Estimates from a network trained on simulations for possibly hypothetical materials:

amorphous zinc aluminum magnesium oxynitride (Zn0.67Al0.26Mg0.07O0.507N0.415); ML-r2SCAN+rVV10 (remark: a learned potential made the glass); formation energy relative to the pure elements -1.42 eV per atom
amorphous yttrium scandium zirconium hafnium oxynitride (Y0.57Sc0.23Zr0.11Hf0.09O1.067N0.356); ML-r2SCAN+rVV10 (remark: a learned potential made the glass); formation energy relative to the pure elements -3.24 eV per atom
amorphous Ni0.64Si0.23B0.13 alloy; ML-DFT-r2SCAN (remark: a learned potential made the glass); formation energy relative to the pure elements -0.31 eV per atom
amorphous Zn47Mg32Hf13Ta8 oxide; ML-r2SCAN+rVV10 (remark: a learned potential made the glass); formation energy relative to the pure elements -2.50 eV per atom